InCu2Hg (Fm-3m) / ML-r2SCAN / intraband plasma frequency: 8.24 eV
Hf3Ta2N (R-3m) / ML-r2SCAN / intraband plasma frequency: 3.85 eV
Na2LaAl6Si4Ni4 (P3m1) / ML-r2SCAN / intraband plasma frequency: 3.72 eV
ScMn5C6 (C2/m) / ML-r2SCAN, from the Fermi surface / mean plasma frequency: 2.62 eV